Estimates for ideal, clean interfaces

surrogate r2SCAN+rVV10 run on Nb3Au(100)/MgGeP2(001) (remark: this method failed a lab check: work of separation) finished: interfacial work of separation = 3.39 J m⁻²
surrogate r2SCAN+rVV10 run on YP(100)/SrSnO3(001) (remark: this method failed a lab check: work of separation) finished: interfacial work of separation = 1.33 J m⁻²
surrogate r2SCAN+rVV10 run on Ag(111)/PtGe(011) finished: interfacial work of separation = 1.74 J m⁻²
surrogate r2SCAN+rVV10 run on ZrSiS(001)/Ti(0001) finished: interfacial work of separation = 2.98 J m⁻²
surrogate r2SCAN+rVV10 run on TaRu(110)/Ba2SnO4(001) (remark: this method failed a lab check: work of separation) finished: interfacial work of separation = 1.95 J m⁻²
surrogate r2SCAN+rVV10 run on Rh(001)–corundum-type Al2O3(11−20) interface (remark: this method failed a lab check: a work of adhesion's change between two substrates) finished: interfacial work of separation = 1.62 J m⁻²
surrogate r2SCAN+rVV10 run on PbCl2(100)/TaRuSb(110) finished: interfacial work of separation = 1.18 J m⁻²
surrogate r2SCAN+rVV10 run on Ir(111)–TaN-ended Ta2N(11−21) interface (remark: this method has passed no lab check, and failed one on pairs that react) finished: interfacial work of separation = 5.25 J m⁻²
surrogate r2SCAN+rVV10 run on Cr(110)/PrOBr(001) (remark: this method failed a lab check: work of separation) finished: interfacial work of separation = 0.61 J m⁻²
surrogate r2SCAN+rVV10 run on YF3(010)/RbIO3(11-20) finished: interfacial work of separation = 0.74 J m⁻²
surrogate r2SCAN+rVV10 run on VN(100)/RbAu(110) (remark: this method failed a lab check: work of separation) finished: interfacial work of separation = 0.72 J m⁻²
surrogate r2SCAN+rVV10 run on Ru(0001) on RuSi(110) (caesium chloride structure) (remark: this method has passed no lab check, and failed one on pairs that react) finished: interfacial work of separation = 4.81 J m⁻²